Estimated by a model fitted to DFT

ML-predicted HSE06 predicts that the F–Cu complex (F_i–Cu_i) in m-HfO2 has a pair binding energy (isolated defects minus complex) for neutral defects of 4.36 eV.

ML-HSE06 predicts that the S–Mg complex (S_O–Mg_Zn) in monoclinic InGaZnO4 [P2/m, no. 10] (compositionally ordered alloy) has a pair binding energy (isolated defects minus complex) for neutral defects of -0.2 eV.